Estimated by a model fitted to DFT

## I41md NbAs(001) on Cmc21 K2S3(010)
ML-predicted r2SCAN+rVV10 results
remark: this method failed a lab check: work of separation
work of separation: 2.98 J/m^2

## P6_3/mcm Sc5Si3(10-10) on Fm-3m Ca(110)
ML-predicted r2SCAN+rVV10 results
work of separation: 1.55 J/m^2

## P21/c Pd7Se2(10-1) on Fm-3m ZrB12(100)
ML-predicted r2SCAN+rVV10 results
work of separation: 3.5 J/m^2

## F-43m BN(100) on R-3m Bi2Te2Se(0001)
ML-predicted r2SCAN+rVV10 results
work of separation: 0.41 J/m^2

## Fm-3m YSe(100) on I-42d AgGaS2(101)
ML-predicted r2SCAN+rVV10 results
remark: this method failed a lab check: work of separation
work of separation: 1.41 J/m^2

## Pnnm CrB4(101) on P42/nmc HfO2(001)
ML-predicted r2SCAN+rVV10 results
remark: this method failed a lab check: work of separation
work of separation: 1.31 J/m^2

## Pnma PdSi(101) on P6_3/mmc Hf(10-10)
ML-predicted r2SCAN+rVV10 results
work of separation: 3.62 J/m^2

## C2/m Nb6C5(021) on P6_3/mmc Zr(10-10)
ML-predicted r2SCAN+rVV10 results
work of separation: 4.46 J/m^2

## Fm-3m Au(100) on Pm-3m FeRh(100)
ML-predicted r2SCAN+rVV10 results
work of separation: 4.63 J/m^2

## P2_1/m Nb2Se3(10-1) on Pm-3n V3Sb(110)
ML-predicted r2SCAN+rVV10 results
work of separation: 2.94 J/m^2

## I4/mmm Ba2ZrS4(001) on P-4m2 HgCdTe2(100) [zincblende (110)]
ML-predicted r2SCAN+rVV10 results
work of separation: 0.35 J/m^2

## Fd-3m SrPd2(100) on Fm-3m Xe(110)
ML-predicted r2SCAN+rVV10 results
remark: this method failed a lab check: work of separation
work of separation: 0.31 J/m^2